# Output of a DFT surrogate for known or invented materials (not first-principles results)

crystal; symmetry; case; functional; remark; result
amorphous GaSiLaON (27.9 at.% Ga, 10.5 at.% Si, 5.2 at.% La, 28.2 at.% O and 28.2 at.% N); -; -; ML-r2SCAN with HSE06's shift; "a learned potential made the glass; this method failed a lab check"; estimated Tauc band gap 3.5 eV
film of α-Tl(0001) on zircon-type TbPO4(100); -; -; ML-r2SCAN+rVV10; this method failed a lab check; ideal work of separation (W_sep) 0.5 J/m²
InLa3Mg7Rh28; P3; -; ML-r2SCAN meta-GGA; -; formation enthalpy -0.3 eV/atom
InAs/Hg0.3125Zn0.6875S0.5Se0.125Te0.375 on AlAs0.25Sb0.75(001); -; -; ML-HSE06 + spin-orbit coupling; this method failed a lab check; conduction band lineup (Hg0.3125Zn0.6875S0.5Se0.125Te0.375 measured from InAs) 0.5 eV
largely disordered NbY on amorphous HfO2; -; -; ML-r2SCAN meta-GGA; a learned potential made the glass; unrelaxed W_ad 4.1 J/m²
ZrFe15P64; C2; C on P's site; ML-r2SCAN with HSE06 band edges; further charges may be stable; ε(1+/0) − E_v 0.4 eV
CaHfN18P2Zn3; P-1; -; ML-r2SCAN meta-GGA; -; isotropic average of the lattice thermal conductivity tensor at 300 K without isotopic disorder (phonon Boltzmann equation, r2SCAN meta-GGA) 1.4 W/(m K)
Ba4F4HfO24Sn3Y4; I4mm; -; ML-r2SCAN meta-GGA; -; modulus of rigidity 66 GPa
amorphous Sn58In37Si5 oxide; -; -; ML-r2SCAN+rVV10; a learned potential made the glass; formation energy E_f -1.8 eV/atom
CsO6TaTe; P312; at 300 kelvin; ML-r2SCAN meta-GGA; -; isotopically pure κ_ph 2.9 W/(m K)
Fe2ScZr2 (210) surface; P4/mbm; -; ML-r2SCAN meta-GGA; -; surface energy γ 1.7 J/m²
As4CoNi (100) surface; P21/c; -; ML-r2SCAN+rVV10; -; surface energy γ 1.2 J/m²
amorphous Ge21Sb18Se55Te6; -; -; ML-HSE06 hybrid DFT; a learned potential made the glass; estimated bandgap without tail states 2.0 eV
Tl3Pt/a-HfSiO4 gate stack, interfacial oxygen 2 nm⁻²; -; -; ML-r2SCAN meta-GGA; a learned potential made the glass; unrelaxed W_ad 0.9 J/m²
Y2Cu3Al; Fmmm; -; ML-r2SCAN+rVV10; -; bulk modulus K 85 GPa
KLiS2Zn (001) surface; I-4m2; from the bulk band edges; ML-HSE06 hybrid DFT; -; VBM depth below vacuum 3.5 eV
AlCaMgN4P (001) surface; Pc; -; ML-r2SCAN meta-GGA; -; VBM depth below vacuum 4.1 eV
amorphous Sn89Ge6Ti5 oxide; -; -; ML-r2SCAN+rVV10; a learned potential made the glass; formation energy E_f -1.8 eV/atom
monoclinic CaGa2O4; -; -; ML-r2SCAN meta-GGA; -; static dielectric constant κ 11
amorphous Te-Sb-S-Se (16 at.% Sb, 12 at.% S and 10 at.% Se, balance Te); -; -; ML-r2SCAN+rVV10; a learned potential made the glass; mass per unit volume 5.4 g/cm³
a-Ta0.9Al0.1O2.4–monolayer MoS2 interface; -; -; ML-r2SCAN with hybrid band edges; "a learned potential made the glass; this method failed a lab check"; conduction-edge offset (Ta0.9Al0.1O2.4 relative to MoS2) 1.2 eV
IrYZn2; Pnma; -; ML-r2SCAN meta-GGA; without LO-TO splitting; highest optical phonon frequency at Γ 236 1/cm
F4O2OsRb2 (001) surface; C2/m; -; ML-r2SCAN meta-GGA; -; VBM depth below vacuum 4.9 eV
amorphous TaSiLaON (17.3 at.% Ta, 14.8 at.% Si, 3.2 at.% La, 38.8 at.% O and 25.9 at.% N); -; -; ML-r2SCAN meta-GGA; a learned potential made the glass; energy of formation -2.2 eV/atom